Estimates for ideal, clean interfaces

Fm-3m niobium carbide (100)/P-3m1 Ni2In3(0001) interface by estimated r2SCAN+rVV10 -> work of separation 1.31 J/m²
R-3m copper aluminum oxide (01-12)/Pnma lanthanum indate (001) interface by estimated r2SCAN+rVV10 -> work of separation 1.67 J/m²